Q: What does ML-PBE0 give for Mn2(CO3)3 [No. 2] (remark: without LO-TO splitting)?
A: The top optical phonon is 1670 cm⁻¹.